Machine-learning estimates, not calculations

estimated r2SCAN+rVV10 run on Cu(001)/rock salt-type NbN(110) interface (remark: this method has passed no lab check, and failed one on pairs that react) finished: work of separation = 2.97 J/m²
estimated r2SCAN+rVV10 run on NbC(100)/NbTe4(111) stack finished: work of separation = 0.67 J/m²
estimated r2SCAN+rVV10 run on Ta5N6(0001)/ThRh3(111) stack finished: work of separation = 3.24 J/m²
estimated r2SCAN+rVV10 run on NiSb2(010)/RbAlF4(001) stack (remark: this method failed a lab check: work of separation) finished: work of separation = 0.15 J/m²